Machine-learning estimates, not calculations

InGaZnO4 (indium gallium zinc oxide) [#10], silicon atom occupying a gallium lattice site complexed with a missing zinc atom, ordered alloy by ML-estimated HSE06 -> binding energy (positive if they attract) (Si_Ga(+1) + v_Zn(+1) → Si_Ga–v_Zn(+2)) -0.04 eV
β-Si3N4 [P63/m], As on Si's site next to a vacancy of Si by estimated HSE06 -> binding energy (positive if they attract) (between neutral defects) 4.16 eV
α-Al2O3 [#167], phosphorus atom occupying an oxygen lattice site complexed with a scandium atom occupying an aluminum lattice site by estimated HSE06 -> binding energy (positive if they attract) (between neutral defects) 0.24 eV
4H-SiC [#186], scandium atom occupying a carbon lattice site complexed with interstitial vanadium by ML-HSE06 -> binding energy (positive if they attract) (Sc_C(-1) + vanadium_i(0) → Sc_C–vanadium_i(-1)) 0.97 eV
diamond-cubic Ge, zinc at a substitutional site complexed with interstitial hydrogen by estimated HSE06 -> binding energy (positive if they attract) (Zn_Ge(-2) + H_i(+1) → Zn_Ge–H_i(-1)) 1.1 eV
wurtzite AlN [P63mc], S on N's site next to interstitial K by ML-estimated HSE06 -> binding energy (positive if they attract) (S_N(+1) + K_i(+1) → S_N–K_i(+2)) -0.51 eV
zinc-blende SiGe [#216], aluminum atom occupying a silicon lattice site complexed with a missing germanium atom, ordered alloy by ML-HSE06 -> binding energy (positive if they attract) (Al_Si(-1) + v_Ge(0) + h⁺ → Al_Si–v_Ge(0)) 0.97 eV
A-La2O3, tungsten atom occupying a lanthanum lattice site complexed with a missing oxygen atom by ML-predicted HSE06 -> binding energy (positive if they attract) (W_La(+3) + v_O(+2) → W_La–v_O(+5)) -0.17 eV
antiferrodistortive SrTiO3, boron atom occupying a strontium lattice site complexed with a bromine atom occupying an oxygen lattice site by ML-predicted HSE06 -> binding energy (positive if they attract) (between neutral defects) 1.04 eV
polar orthorhombic HfO2 [#29], lanthanum atom occupying a hafnium lattice site complexed with a missing hafnium atom by ML-HSE06 -> binding energy (positive if they attract) (La_Hf(-1) + v_Hf(-1) → La_Hf–v_Hf(-2)) 0.54 eV
BN [F-43m], Mg on B's site next to Mn on B's site by ML-estimated HSE06 -> binding energy (positive if they attract) (Mg_B(-1) + Mn_B(0) → Mg_B–Mn_B(-1)) 0.43 eV
beta-Ga2O3 [#12], hafnium atom occupying a gallium lattice site complexed with interstitial copper by ML-estimated HSE06 -> binding energy (positive if they attract) (Fermi level at mid-gap) -0.28 eV
wurtzite GaN, nitrogen self-interstitial complexed with interstitial nickel by ML-estimated HSE06 -> binding energy (positive if they attract) (N_i(+1) + Ni_i(+2) → N_i–Ni_i(+3)) -0.9 eV
HfZrO4 (hafnium zirconium oxide) [#7], hafnium antisite on the zirconium site complexed with a tantalum atom occupying a hafnium lattice site, ordered alloy by estimated HSE06 -> binding energy (positive if they attract) (Hf_Zr(0) + Ta_Hf(+1) → Hf_Zr–Ta_Hf(+1)) 0.06 eV
MgO [Fm-3m], Cl on O's site next to Ti on Mg's site by ML-predicted HSE06 -> binding energy (positive if they attract) (Fermi level at mid-gap) -0.36 eV
c-Si, palladium at a substitutional site complexed with interstitial nitrogen by ML-estimated HSE06 -> binding energy (positive if they attract) (Pd_Si(0) + N_i(+1) → Pd_Si–N_i(+1)) 1.28 eV